Calculated results with some random noise added

With approximate r2SCAN, we obtain for migration of interstitial beryllium in YF3 in Pnma (orthorhombic, charge +2) an energy barrier for diffusion (excluding formation) (along [0 1 0]) of 1.43 eV.